# Machine-learning estimates for known or invented materials (not calculations)

Calculations on amorphous Si0.8Hf0.2O2 on monolayer MoS2 with ML-r2SCAN with hybrid band edges (remark: a learned potential made the glass; this method failed a lab check) yield an electron barrier of 2.96 eV. With ML-r2SCAN with hybrid band edges, we obtain for a Sr0.5Ta0.5O1.5N0.17/GaN gate stack (remark: a learned potential made the glass; this method failed a lab check) an electron barrier of 1.76 eV. With ML-r2SCAN with hybrid band edges, we obtain for amorphous Hf0.9Er0.1O1.95 on Si (remark: a learned potential made the glass; this method failed a lab check; 4f levels left out) an electron barrier of 1.55 eV. With ML-r2SCAN with hybrid band edges, we obtain for amorphous Al1O1.29N0.14 on GaAs (remark: a learned potential made the glass; this method failed a lab check) an electron barrier of 2.04 eV. With ML-r2SCAN with hybrid band edges, we obtain for amorphous Nd1O1.29N0.14 on monolayer MoS2 (remark: a learned potential made the glass; this method failed a lab check; 4f levels left out) an electron barrier of 2.88 eV. Calculations on a Hf0.9Si0.1O2/InAlAs2 gate stack with ML-r2SCAN with hybrid band edges (remark: a learned potential made the glass; this method failed a lab check) yield an electron barrier of 1.97 eV. Calculations on a B2Zn2O5/InAs gate stack with ML-r2SCAN with hybrid band edges (remark: a learned potential made the glass; this method failed a lab check) yield an electron barrier of 2.96 eV. With ML-r2SCAN with hybrid band edges, we obtain for a Be0.7Y0.3O1.15/In2AsP gate stack (remark: a learned potential made the glass; this method failed a lab check) an electron barrier of 3.57 eV. With ML-r2SCAN with hybrid band edges, we obtain for an Al0.7Zr0.3O1.65/Si gate stack (remark: a learned potential made the glass; this method failed a lab check) an electron barrier of 1.51 eV. Calculations on a Ba0.6Si0.4O1.02N0.25/Si gate stack with ML-r2SCAN with hybrid band edges (remark: a learned potential made the glass; this method failed a lab check) yield an electron barrier of 1.42 eV. Calculations on a La0.8Sc0.2O1.5/Si gate stack with ML-r2SCAN with hybrid band edges (remark: a learned potential made the glass; this method failed a lab check) yield an electron barrier of 1.83 eV. With ML-r2SCAN with hybrid band edges, we obtain for amorphous Nb0.7Zr0.3O2.35 on 4H-SiC (remark: a learned potential made the glass; this method failed a lab check) an electron barrier of -0.15 eV. Calculations on a Ba0.9Al0.1O1.05/single-layer WSe2 gate stack with ML-r2SCAN with hybrid band edges (remark: a learned potential made the glass; this method failed a lab check) yield an electron barrier of 2.41 eV. With ML-r2SCAN with hybrid band edges, we obtain for a Nb0.9Si0.1O2.45/single-layer WS2 gate stack (remark: a learned potential made the glass; this method failed a lab check) an electron barrier of -0.06 eV. With ML-r2SCAN with hybrid band edges, we obtain for a N0.7Ti0.3O2.35/GaN gate stack (remark: a learned potential made the glass; this method failed a lab check) an electron barrier of 1.58 eV. Calculations on amorphous B0.7Ca0.3O1.35 on Si3Ge with ML-r2SCAN with hybrid band edges (remark: a learned potential made the glass; this method failed a lab check) yield an electron barrier of 2.92 eV. With ML-r2SCAN with hybrid band edges, we obtain for a Nb0.7Mg0.3O2.05/GaN gate stack (remark: a learned potential made the glass; this method failed a lab check) an electron barrier of 1.04 eV. With ML-r2SCAN with hybrid band edges, we obtain for amorphous Tb0.6Hf0.4S1.7 on GaN (remark: a learned potential made the glass; this method failed a lab check; 4f levels left out) an electron barrier of 0.88 eV. With ML-r2SCAN with hybrid band edges, we obtain for amorphous Hf0.8La0.2O1.38N0.35 on GaN (remark: a learned potential made the glass; this method failed a lab check) an electron barrier of 1.41 eV. With ML-r2SCAN with hybrid band edges, we obtain for a Sr2Y2O5/4H-SiC gate stack (remark: a learned potential made the glass; this method failed a lab check) an electron barrier of -0.39 eV. With ML-r2SCAN with hybrid band edges, we obtain for a Hf0.6Zr0.4O2/Si gate stack (remark: a learned potential made the glass; this method failed a lab check) an electron barrier of 1.31 eV. With ML-r2SCAN with hybrid band edges, we obtain for a Lu0.8Sc0.2O1.5/4H-SiC gate stack (remark: a learned potential made the glass; this method failed a lab check) an electron barrier of 0.11 eV. Calculations on a Ti0.6Ga0.4O1.8/Ga2AsSb gate stack with ML-r2SCAN with hybrid band edges (remark: a learned potential made the glass; this method failed a lab check) yield an electron barrier of 1.29 eV. Calculations on amorphous Sc2Sn2O7 on InAlAs2 with ML-r2SCAN with hybrid band edges (remark: a learned potential made the glass; this method failed a lab check) yield an electron barrier of 0.03 eV.